Rough figures, taken from calculations and perturbed at random

Q: What does approximate HSE06 give for the nearest-neighbour pair of a single O interstitial and substitutional Ga on the Al site in α-Al2O3 (R-3c)?
A: The fixed-charge binding energy for Ga_Al(0) + O_i(-2) → Ga_Al–O_i(-2) is -0.32 eV.

Task: estimate the approximate HSE06 result for S on O's site next to Ti on Hf's site in baddeleyite-type HfO2 (remark: S_O–Ti_Hf(+6) may not be converged; the host may rearrange around S_O–Ti_Hf(+6); the host may rearrange around S_O(+6); S_O(+6) may not be converged).
Answer: pair binding energy (S_O(+6) + Ti_Hf(0) → S_O–Ti_Hf(+6)) 1.13 eV